Machine-learning estimates for known or invented materials (not first-principles results).

Q: What does ML-revTPSS give for indium molybdenum nitride (InMo3N5) in P3m1?
A: The estimated energy gap is 0.00 eV.

Task: estimate the ML-r2SCAN result for Ge3 Hf5 N1 in P6_3/mcm.
Answer: modulus of rigidity (G) 107 GPa

Task: estimate the ML-r2SCAN+rVV10 result for F3 P1 in Pnma.
Answer: modulus of rigidity (G) 5.6 GPa

Q: What does ML-r2SCAN+D3 give for amorphous As18Ge17Ga40Te25 (remark: a learned potential made the glass)?
A: The estimated electronic gap not counting tail states is 1.36 eV.

Q: What does ML-r2SCAN give for SrPtAl intermetallic in P2_13?
A: The E_form is -0.93 eV/atom.

Task: estimate the ML-PBEsol result for the (0001) surface of HfMnZn2 intermetallic in P-3m1.
Answer: workfunction 4.28 eV

Q: What does ML-HSE06+SOC give for the interface of GaSb with CdSe grown on InAs(001) (remark: this method failed a lab check)?
A: The VBO (first layer − the second layer) is 1.44 eV.

Q: What does ML-G0W0 with spin-orbit coupling give for Al1 As1 S3 Zn3 in C222_1?
A: The estimated energy gap is 3.07 eV.

Task: estimate the ML-HSE06+SOC result for ZnSe0.5Te0.5/In0.875Al0.125As0.9375P0.0625 on AlP0.75Sb0.25(001) (remark: this method failed a lab check).
Answer: VBO (first layer − the second layer) -0.36 eV

Q: What does ML-r2SCAN give for a stack with a mixed oxide of thorium (75%) and praseodymium (25%) between amorphous SiO2 and amorphous HfO2 (remark: a learned potential made the glass; this method failed a lab check; the HfO2 is largely crystalline)?
A: The threshold-voltage change (ΔV_TH) is -0.441 V.

Q: What does ML-r2SCAN with HSE06 band edges give for an aluminum substitutional on germanium (Al_Ge) in Be1 Ge1 O4 Pb1 in Cm (remark: further charges may be stable)?
A: The (0/-) thermodynamic transition level above the valence band edge is 0.91 eV.

Q: What does ML-r2SCAN+U give for iron chromium ruthenium oxide (FeCrRuO6) in P4_2nm?
A: The E_form is -1.58 eV/atom.

Task: estimate the ML-r2SCAN result for rubidium barium niobium oxide (RbBaNbO4) in P2_12_12_1.
Answer: hole effective mass m_p* 8.2 m_e

Task: estimate the ML-r2SCAN+D3 result for a-As8Sb15Te30S47 (at.%) (remark: a learned potential made the glass).
Answer: estimated electronic gap not counting tail states 1.18 eV

Task: estimate the ML-r2SCAN+rVV10 with HSE06 band edges result for a LaZn5(0001) contact on BaSiO3(001) (remark: this method failed a lab check).
Answer: n-type SBH 1.72 eV

Task: estimate the ML-r2SCAN result for Zr2MnCr3 intermetallic in R-3m.
Answer: bulk modulus K 92 GPa

Q: What does ML-r2SCAN+rVV10 with HSE06 band edges give for the monolayer GaSe/Td-MoTe2 interface (remark: this method failed a lab check)?
A: The n-type SBH is 1.35 eV.

Task: estimate the ML-r2SCAN result for Fe3Ir intermetallic in P4/mmm.
Answer: r2SCAN plasma frequency 5.26 eV

Q: What does ML-r2SCAN with HSE06 band edges give for a fluorine vacancy defect (Vac_F) in Br2 F1 O3 P1 in C2/c (remark: further charges may be stable)?
A: The (+/0) thermodynamic transition level above the valence band edge is 1.51 eV.

Task: estimate the ML-r2SCAN result for the (100) surface of Ir3Zn2Sn intermetallic in Cmmm.
Answer: workfunction 4.91 eV

Task: estimate the ML-r2SCAN+rVV10 result for a-Ge23Se51S26 (at.%) (remark: a learned potential made the glass).
Answer: mass per unit volume 3.60 g/cm^3

Task: estimate the ML-r2SCANh result for lead titanium tungsten oxide (PbTiWO6) in Pbcn.
Answer: static dielectric constant ε_0 43.6

Q: What does ML-r2SCAN+rVV10 with HSE06 band edges give for a SbI3(0001)/AuBr(001) junction?
A: The VBO (film − the substrate) is -0.44 eV.

Task: estimate the ML-r2SCAN+rVV10 result for P4Te3O3 in Cm.
Answer: modulus of rigidity (G) 13.8 GPa

Task: estimate the ML-r2SCAN+D4 result for Bi1 Ge2 Zr4(131) in Cmce.
Answer: workfunction 3.84 eV

Task: estimate the ML-r2SCAN result for BaScAl intermetallic in Pnma.
Answer: E_form -0.19 eV/atom

Task: estimate the ML-r2SCAN result for chromium iron silicide (Cr3FeSi12) in P4_2/mcm.
Answer: modulus of rigidity (G) 139 GPa

Task: estimate the ML-r2SCAN with HSE06 band edges result for a lithium substitutional on calcium (Li_Ca) in Ca3 S2 Se1 in P-3m1 (remark: further charges may be stable).
Answer: (0/-) thermodynamic transition level above the valence band edge 0.42 eV

Q: What does ML-r2SCAN give for a stack with a mixed oxide of gallium (75%) and niobium (25%) between amorphous SiO2 and amorphous HfO2 (remark: a learned potential made the glass; this method failed a lab check; the HfO2 is largely crystalline)?
A: The threshold-voltage change (ΔV_TH) is 0.091 V.

Task: estimate the ML-r2SCAN+rVV10 with HSE06 band edges result for a Mo(110) contact on YF3(010) (remark: this method failed a lab check).
Answer: n-type SBH 3.40 eV

Task: estimate the ML-r2SCAN result for the (11-1) surface of malayaite (CaSnSiO5) (from the bulk band edges).
Answer: E_vac − E_VBM 7.20 eV

Task: estimate the ML model of a dielectric-dependent hybrid+SOC result for the interface of Ba0.5Ca0.5Zr0.75Ge0.25O3 with K0.5Na0.5NbO3 grown on SrTiO3(001) (remark: this method failed a lab check).
Answer: VBO (first layer − the second layer) -0.25 eV